Estimates, from a fitted model

ML-estimated characteristic Debye temperature [kelvin]
Ti0.6Pt0.4Ni1.024Sn | 304
SmAgSn | 264
Pb3Sn3TlLi3 | 133
Pt2PdP2 | 239
Ba2Gd0.06Y0.94Ag3O6.85 | 326
K0.95Ni1.674Co0.186Se2 | 193
Mn4MoPt3 | 357
PtSnMg2 | 274